None of the values below was calculated or measured; each is a machine-learned estimate of what the named method would yield. Some random noise has been added.

For the trapping energy (energy released when the neutral cluster binds one more neutral interstitial) for an interstitial Pt atom attached to a vacancy decorated with two Se on adjacent substitutional sites in diamond-cubic germanium, the surrogate HSE06 value is 2.5 eV.
For the interstitial trapping energy of interstitial Cu attached to a single P4V defect in diamond-cubic Ge (Fd-3m, no. 227) (remark: all defects neutral), surrogate HSE06 yields about 3.65 eV.
Going by surrogate HSE06, the interstitial binding energy (relative to the existing neutral cluster and a distant neutral interstitial, positive if bound) for a dopant-vacancy complex of composition In2V in diamond cubic silicon (Fd$\bar{3}$m, no. 227) with the Cl_i defect attached should be 3.6 eV.
This section concerns the complex formed by a substitutional bismuth impurity and a substitutional oxygen impurity (Bi(Ge)–O(Ge)) in diamond-cubic Ge, whose binding energy (positive if they attract) (between neutral defects) in surrogate HSE06 is 1.4 eV.
Surrogate HSE06 predicts the association energy (neutral pair from neutral constituents, positive = bound) for the complex formed by a Ni interstitial and a Nb interstitial in diamond cubic Si to be 1.26 eV.
Evaluating the E_bind (isolated defects minus complex) for neutral defects for the Ge_Si–Zr_Si complex in diamond cubic elemental silicon (No. 227) with surrogate HSE06 gives -0.1 eV.
Here the binding energy Eb for neutral defects (isolated defects minus complex) for As_{Si}-Zn_{i} in diamond cubic silicon is given by surrogate HSE06 as 0.7 eV.
Next is W on Si's site next to interstitial W in zinc-blende SiGe (F-43m, an ordered alloy), where surrogate HSE06 puts the binding energy (positive if they attract) (between neutral defects) at 1.9 eV.
Within the surrogate HSE06 approximation, the incremental interstitial binding energy for the Te3V cluster in diamond-cubic Ge (Fd-3m) after capturing an interstitial Ti atom (remark: all defects neutral) takes the value 1.9 eV.
Method: surrogate HSE06; property: Eb (neutral pair from neutral constituents, energy cost of separating the pair); structure: the barium–copper complex (Ba_Ge–Cu_Si) in zinc blende SiGe (ordered alloy); value: about 1.9 eV.
System: Ni on Si's site next to interstitial Cr in diamond cubic Si (Fd-3m); functional: surrogate HSE06; binding energy (positive if they attract) (between neutral defects): about 2.0 eV.
The surrogate HSE06 value of the pairing energy (neutral pair from neutral constituents, positive if bound) for the Be–Ag complex (Be_Ge–Agᵢ) in zinc-blende Si₀.₅Ge₀.₅ (an ordered alloy) is about 1.4 eV.
Result for the vacancy-centred PV cluster in germanium (Ge) with an interstitial Mn atom attached, surrogate HSE06 level, sequential binding energy (energy with which the preformed neutral cluster holds one further neutral interstitial): 4.2 eV.
With exchange and correlation described by surrogate HSE06, the binding energy (neutral defects, > 0 is attractive) for a C–Li defect pair (CGe–LiGe) in Ge is 1.4 eV.
The value we adopt for the surrogate HSE06 binding energy (energy cost of separating the pair) for neutral pair from neutral constituents of Sr on Ge's site next to interstitial N in zinc-blende SiGe (F-43m, an ordered alloy) is 2.7 eV.
Surrogate HSE06 | a vacancy with four Mg on neighbouring lattice sites in silicon-I after capturing one B atom in an interstitial position | attachment energy (one extra neutral interstitial joining a neutral cluster, positive if bound) | 4.6 eV
What does surrogate HSE06 give for the total complex binding energy (summed formation energies of the neutral constituents minus that of the neutral cluster) of the As3PV complex in diamond cubic Si (Fd-3m)? 6.97 eV.
Based on surrogate HSE06, the Eb (energy cost of separating the pair) for neutral pair from neutral constituents for lithium at an interstitial site paired with sodium on a lattice site in silicon-I is estimated at 1.9 eV.
